Machine-learned estimates follow: all values approximate what the named method would give, and none is a calculation or measurement. Some random noise has been added.

At the ML-estimated HSE06 level, the defect-pair binding energy (all species neutral, positive for attraction) for the nearest-neighbour pair of one W atom in place of a host Ce atom and the Ce monovacancy in fluorite CeO2 is 0.5 eV.
For the pairwise binding energy for W substituting for B immediately neighbouring a single O atom replacing As in zinc-blende BAs (remark: all defects neutral), the ML-estimated HSE06 value is 2.3 eV.
Here the binding energy (separated minus paired, all defects neutral) for one Ga atom in place of a host B atom and Mn at an interstitial site in adjacent positions in the cubic BN lattice is given by ML-estimated HSE06 as 0.8 eV.
The ML-estimated HSE06 result for the defect binding energy (pair and separate parts all uncharged, positive means bound) of N at an interstitial site in the first coordination shell of Mg at a site normally held by Al in θ-Al2O3 is 1.6 eV.
The ML-estimated HSE06 data give the pair binding strength (energy by which the neutral pair lies below its separate neutral constituents) for one N atom in an interstitial position and Si substituting for Zn side by side in ZnSe as 3.19 eV.
We consider the centre in InGaZnO4 resulting from the capture of an extra Al atom between lattice sites by a vacant In site, for which the ML-estimated HSE06 association energy (energy released on pairing, with all species neutral) is 8.3 eV.
Property: binding energy; system: a defect pair in zinc-blende AlAs with Te on the As sublattice next to the P-on-Al substitution (remark: all defects neutral); ML-estimated HSE06 value: 0.3 eV.
Evaluating the complex binding energy (sum of the two neutral formation energies minus that of the neutral pair) for the product of interstitial Co falling into a vacancy left by a missing P atom in GaP with ML-estimated HSE06 gives about 2.2 eV.
For the neutral complex binding energy for a defect pair in HfSiO4 (I41/amd) with one Zr atom in place of a host Hf atom next to the Zr_i defect, the ML-estimated HSE06 value is about 1.3 eV.
Note that the ML-estimated HSE06 neutral-state binding energy for the 1NN complex of H on the C sublattice with an extra Ti atom between lattice sites in 4H-SiC is 4.41 eV.
With the ML-estimated HSE06 functional, the association energy (energy released on pairing, with all species neutral) for the N vacancy and Cl substituting for O on neighbouring sites in Si2N2O (Cmc21) works out to 3.8 eV.
For reference, the ML-estimated HSE06 pair binding energy for the nearest-neighbour pair of vanadium at an interstitial site and an extra Pt atom between lattice sites in litharge-type SnO (remark: all defects neutral) is about 1.0 eV.
The binding energy (separated minus paired, all defects neutral) obtained with ML-estimated HSE06 for the Au interstitial and Nb substituting for Be in adjacent positions in the wurtzite BeO lattice is 2.6 eV.
The ML-estimated HSE06 data give the neutral-pair binding energy for the nearest-neighbour configuration of the Bi-on-Sc substitution and Sn on the Sc sublattice in Sc2O3 (Ia-3) as 0.6 eV.
We report the ML-estimated HSE06 binding energy (energy released when two neutral defects form a neutral pair) for one P atom in place of a host Cd atom in the first coordination shell of Nb substituting for Cd in CdTe as 1.05 eV.
For a pair of adjacent defects in Al2O3 (C2/m) comprising the O monovacancy and a single Pt atom replacing Al, the association energy (energy released on pairing, with all species neutral) expected from ML-estimated HSE06 is about 2.0 eV.
